formula; space group; case; theory; frequency below which heat is carried (90%) [cm-1]
MgSb2Se4; R-3m; at 300 K; ML-r2SCAN+rVV10; 111
Gd2CF2; P-3m1; at 300 K; ML-r2SCAN; 194